# Approximate values from a learned model for known or invented materials

With ML-r2SCAN with spin–orbit coupling, we obtain for triclinic C$_{10}$H$_7$BF$_2$N$_2$O$_2$ [P$\bar{1}$, triclinic] a magnitude of the valence-band spin splitting of 0.0 meV.
Calculations on orthorhombic Y$_4$TiPbO$_{10}$ [Pnma, orthorhombic] with ML-r2SCAN with spin–orbit coupling yield a magnitude of the valence-band spin splitting of 0.0 meV.
With ML-r2SCAN with spin–orbit coupling, we obtain for monoclinic SnPt$_2$O$_6$ [C2/m, monoclinic] a magnitude of the valence-band spin splitting of 0.0 meV.
With ML-r2SCAN with spin–orbit coupling, we obtain for rhombohedral ScNb$_3$(PSe$_4$)$_6$ [R3, rhombohedral] a magnitude of the valence-band spin splitting of 15.0 meV.